Estimates, from a fitted model

Columns: ML-estimated band gap [electron volts]; ML-estimated bulk modulus [GPa]; ML-estimated static dielectric constant ε(0)
NbO0.89Sb0.1N0.9 1.7, 265, 32.3
CuLa0.5Mn0.5O2 1.3, 126, 16.2
CrCs3Te3 1.4, 12.0, 7.9
Cs4HgTa0.32Se3.68HO0.5 2.1, 16.1, 8.9
In2SiPbSe6 1.8, 32.4, 21.2
In0.2P0.5Ga0.5As0.8 1.0, 59, 17.6
AgGa0.2Al0.8SeS 2.7, 61, 8.3
RbEuCl3 3.0, 22.7, 6.3